Rough figures, taken from calculations and perturbed at random.

Question: For Ta at the Zr position adjacent to Ca at the Zr position in monoclinic zirconium oxide (No. 14) (remark: the host may rearrange around Ca_Zr–Ta_Zr(+1)), what is the (+/−) charge transition level below the CBM in approximate DFT-HSE06? Answer: about 4.6 eV.
The short answer is that the approximate r2SCAN+rVV10 W_ad (unrelaxed) for monolayer h-BN on Bi(0001) is about 0.2 J m-2.
Approximate r2SCAN (VASP, unrelaxed, k points: 2) predicts the segregation energy E_seg from the bulk for P for Ge in plane 1 (site 3, with 1 Ni, 1 Ge and 2 Si as neighbours) at a contact of amorphous Ni0.50(Si,Ge)0.50 on Si0.5Ge0.5, sample 2 to be about -0.6 eV.
Going by approximate PBE0, the binding energy (P_{Si}^• + Zr_{Si}^× → (P_{Si}–Zr_{Si})^•, positive if bound) for P on Si's site next to Zr on Si's site in α-quartz SiO2 (P3221) should be about 0.52 eV.
The approximate DFT-r2SCAN number for the binding energy (Sn_{In}^• + O_{i}^× → (Sn_{In}–O_{i})^•, positive if bound) of Sn on In's site next to interstitial O in InGaZnO4 (P2/m, an ordered alloy) is -0.03 eV.
Going by approximate DFT-HSE06, the metastable (−/2−) charge transition level above the VBM for a Hf monovacancy adjacent to Ta at the Hf position in ordered Hf0.5Zr0.5O2 (No. 7, alloy in an ordered configuration) should be 2.1 eV.
For the E(d = 3.79 Å) − E(nearest pair) for q = +2 (lowest found) for Sn at the Ga position adjacent to F at the O position in InGaZnO4 (indium gallium zinc oxide) (No. 10, alloy in an ordered configuration), the approximate DFT-r2SCAN value is -0.50 eV.
[approximate HSE06 with spin–orbit coupling] The segregation energy E_seg from the bulk for As for Si in plane 3 (site 4, with 4 Si as neighbours) at a contact of amorphous Ti0.50Si0.50 on Si, sample 14 is about -1.3 eV.
In this work, the valence-band offset (Mo0.5W0.5S2 minus InOBr) for InOBr on Mo0.5W0.5S2 (remark: this method failed a lab check: barrier for holes) at the approximate r2SCAN+rVV10 with HSE06 band edges level is 2.24 eV.
Property: (−/3−) charge transition level below the CBM; system: a Hf monovacancy adjacent to P at the Si position in HfSiO4 (hafnium(IV) silicate) (No. 141) (remark: P_Si–v_Hf can rearrange into a lower defect); approximate DFT-HSE06 value: about 5.9 eV.
Evaluating the shift of the VBO and CBO (Al0.25Ga0.75N − GaN) for Sc_Al or Sc_Ga at the Al0.25Ga0.75N/GaN(0001) interface (0.95·10¹⁴ at./cm²) with approximate DFT-r2SCAN gives -0.02 eV.
Note that the approximate DFT-HSE06 migration barrier in all three dimensions for migration of the Cl_{O}–V_{O} pair in MgO (magnesium monoxide) (triply positive) is about 2.28 eV.
